According to ML-r²SCAN, Zr3Ir2PtBe6 (Immm) has a bulk modulus of 171 GPa. According to ML-r2SCAN on a learned potential's paths, O migration by the vacancy mechanism in GaTaO4 (Pbcn) (charge: -2, path: the easiest) has a migration barrier of 1.35 eV. At the ML-HSE level, melt-quenched amorphous Sb₃₄Se₆₆ (remark: a learned potential made the glass) shows a predicted gap without tail states of 1.50 eV. According to ML-r²SCAN, the (110) surface of ZnV2O6 (C2/m) has a surface energy of 0.58 J/m². At the ML-r2SCAN+rVV10 with HSE06 band edges level, a missing hydrogen atom (v(H)) in C₆H₅K₂LiO₇ (P1̄) (remark: further charges may be stable) shows a transition level above valence band (+1/0) of 2.77 eV. According to ML-r²SCAN, barium palladium arsenide (BaPdAs) (P6₃/mmc) has a resistivity at 300 K of 43.2 μΩ cm. At the ML-r²SCAN level, the (105) surface plane of NaZnBi₂ intermetallic (I4/mmm) shows a surface energy of 0.31 J/m². According to ML-r²SCAN, the (012) surface plane of CrPd₃ intermetallic (Pmmn) has a surface energy of 1.75 J/m². At the ML-r²SCAN level, Mg₄Ir₅Al intermetallic (P4/mmm) shows a plasma frequency of 7.18 eV. At the ML-r2SCAN with HSE06 band edges level, ZrIr2 on Ga2AsSb(001) (remark: this method failed a lab check) shows an electron barrier of 0.05 eV. According to ML-r²SCAN, Cs₂Y₉TlPb₆F₄₂ (Ama2) has a formation energy of -3.69 eV per atom. At the ML-r²SCAN level, Y in Cu at 850 K shows a free energy of segregation to grain boundaries of -1.40 eV. At the ML-r2SCAN+rVV10 with HSE06 band edges level, Pbcn Mo2C(111) on F-43m ZnS(110), fit 2 (remark: this method failed a lab check) shows an electron barrier of 1.29 eV. At the ML-r2SCAN+rVV10 level, zinc gold fluoride (Zn₂AuF₈) (P1̄) shows a shear modulus of 21.3 GPa. According to ML-r²SCAN, potassium scandium fluoride (K₃ScF₆) (P4/mnc) has an electronic permittivity by r2SCAN of 1.96. At the ML-r²SCAN level, Ho5Mn3Fe16 (P63mc) shows a shear modulus of 55 GPa.